Ge₂MoS₈Tc (P1̄) by ML-r2SCAN+rVV10 => E_coh 4.34 eV atom⁻¹
LaEuCo3Pd3O2 (P21/m) by ML-DFT-r2SCAN => E_coh 4.95 eV atom⁻¹
Ir₄NbSb₄Ta₂V (I4̄) by ML-DFT-r2SCAN => E_coh 6.13 eV atom⁻¹
Cr₂SiSn (Pmmn) by ML-DFT-r2SCAN => E_coh 3.70 eV atom⁻¹
Rb3La2Mn2As3S14 (Imma) by ML-r2SCAN+rVV10 => E_coh 4.08 eV atom⁻¹
Au₂Pd₂₇Pt₃Sc₂ (I4mm) by ML-DFT-r2SCAN => E_coh 4.42 eV atom⁻¹
GeRe₂Sb (P4mm) by ML-DFT-r2SCAN => E_coh 5.22 eV atom⁻¹
Ba₂RhZn (Amm2) by ML-DFT-r2SCAN => E_coh 3.00 eV atom⁻¹